Values estimated by a neural network for materials that may not exist (not calculations).

[ML-HSE06] calcium aluminum rhodium oxide Ca3AlRhO6 in Cmc2_1, no. 36: estimated energy gap = 3.8 eV
[ML-r²SCAN] MgRh6Ga5 intermetallic in Immm, no. 71: Drude plasma frequency = 4.6 eV
[an ML model of a dielectric-dependent hybrid + SOC] LaInO3/BaZrxHf1−xO3 (x = 0.75) interface, strained to Sr0.5Pb0.5SnO3 (001) (remark: this method failed a lab check): E_c(BaZr0.75Hf0.25O3) - E_c(LaInO3) = -0.1 eV
[ML-RPBE] manganese nickel silicide MnNi5Si in P4/mmm, no. 123, (110) slab: DFT-RPBE adsorption energy E_ads of H = -0.6 eV